Within ML-r²SCAN+rVV10 with HSE06 band edges, R-3m LaSb5O12(10-14) on Fm-3m YN(100) is found to have a valence band offset ΔEv (positive if lower in YN) of -2.6 eV.